Estimates, from a fitted model

For each compound: ML-estimated Debye characteristic temperature [K]; ML-estimated volume per atom [Å³]; ML-estimated shear modulus μ [GPa]; ML-estimated total thermal conductivity [W/(m K)]; ML-estimated T_m [K]
Rh1.08Ge0.94Si0.06, 350, 14.72, 69, 9, 1478
TiAlCo, 500, 14.03, 71, 12, 1597
LuMo6Ge6, 460, 15.89, 112, 7.9, 1891
Y2Nb3SbS9, 320, 20.7, 39.2, 1.3, 1554
BaYbSi2Al2Se2N5 [P6_3mc], 440, 15.20, 63, 4.0, 1986
SmRbAs2, 200, 30.9, 19.7, 1.4, 1402
NdCu0.05Ir0.95As, 240, 20.3, 44.3, 4.9, 1975
YRe2SiB, 360, 15.38, 98, 14, 2182
Sr2Te0.62CuW0.38O6, 400, 12.48, 57, 2.2, 1777
LuRu4Ga8, 350, 15.21, 75, 8, 1532
LaCuSi2, 430, 18.84, 58, 22, 1606
Cd3Cu17P10, 270, 14.47, 37.2, 18, 1108
MnPt3O6, 340, 11.43, 66, 7.5, 1512
NdO3Rb3, 210, 22.9, 14.2, 1.1, 1207
SrNbIn3F16, 280, 14.80, 19.5, 1.3, 916
Ho2CrC4, 440, 12.74, 79, 6.4, 2110
Hg2BPt3, 190, 15.61, 42.2, 32, 1200
PrRuSb, 250, 22.7, 43.4, 7.4, 1846
TbCrSi4, 500, 15.73, 89, 6.7, 1550
Cu1.85Zn0.66Cd0.44In0.98Pb0.02S4.1, 280, 20.5, 26.0, 3.0, 1261
Li0.88Nb3O0.3N3.7 [P6_3/mcm], 500, 10.43, 135, 14, 2264
Hf4Pd2O [Fd-3m], 180, 16.83, 50, 2.1, 1946
YAlSO6 [P-31c], 600, 11.07, 69, 5.2, 1551
Zr2Ni16SbMo6, 390, 12.93, 84, 9, 1678
LaMoGe3, 270, 19.47, 58, 4.7, 1573
Bi1.3Sb0.7S3, 200, 24.8, 18.2, 0.76, 953
LaV2, 180, 20.5, 17.7, 7.0, 1309
Ca14Ge19, 320, 23.9, 31.5, 10, 1246
SrAg2GeSe4, 180, 25.3, 15.3, 0.51, 1119
Cr0.97Ti0.03TeSe4, 190, 24.0, 17.9, 1.2, 897
BaPt13, 230, 16.85, 65, 29, 2002
LiZr3SbSe8, 220, 24.0, 22.9, 0.9, 1356